Properties predicted by machine learning for known or invented materials.

ML-r2SCAN, quasi-harmonic to first order run on Pt2K (space group Cmme) finished: r²SCAN orientation-averaged coefficient of linear thermal expansion at 300 K = 13.6 10⁻⁶/K
ML-r²SCAN run on Au3ScO6 (space group R-3m) finished: ε_∞ (r2SCAN) = 6.08
ML-r²SCAN run on K3ClO5 (space group Cmcm) finished: electron band mass = 0.76 m₀
ML-r²SCAN run on Au17Pt6Sn2Ba18 (space group Amm2) finished: bulk modulus = 42.6 GPa
an ML model of a dielectric-dependent hybrid+SOC run on interface of Ag0.5K0.5NbO3 with Ba0.5Sr0.5Sn0.25Ti0.75O3 on NdScO3(001) (remark: this method failed a lab check) finished: hole barrier from the first layer into the second layer = 0.33 eV
ML-HSE06 run on AgInGeTe4 (space group I-4), Al on Ge's site (remark: further charges may be stable) finished: (0/-) defect level above the top of the valence band = 0.01 eV
ML-r2SCAN+U run on PaCoSr4O8 (space group Cmmm) finished: modulus of elasticity in shear = 63 GPa
ML-r2SCAN with HSE06's shift run on Si0.5B0.42P0.08Ox glass (remark: a learned potential made the glass; this method failed a lab check) finished: predicted Tauc gap = 8.09 eV
ML-HSE06 run on CoZnSi2O6 (space group C2/c) finished: predicted bandgap = 4.49 eV
ML-r2SCAN with hybrid band edges run on Sc0.9Ti0.1O1.55 on an InGaAs2 substrate (remark: a learned potential made the glass; this method failed a lab check) finished: electron tunneling barrier = 2.57 eV
ML-r²SCAN run on Sc2Ti2N3 (space group C2/m), (310) surface finished: DFT-r2SCAN adsorption energy of atomic sulfur = -3.69 eV
ML-r2SCAN and r2SCAN+rVV10 run on MgCa2Sb2 (space group Cmc21) finished: static k value = 16.1
ML-r²SCAN run on crystalline WPtN2 on Al2O3 (remark: a learned potential made the glass) finished: unrelaxed work of adhesion = 1.47 J/m^2
ML-r²SCAN run on AgYS2 (space group P43212) finished: effective mass (holes) = 1.00 m₀
ML-r2SCAN+rVV10 run on C16H16F2O2Sn (space group P-1) finished: modulus of elasticity in shear = 4.9 GPa
ML-r²SCAN run on Zn6Cu5Ni (space group P-3m1) finished: intrinsic resistivity at 300 K = 5.4 μΩ-cm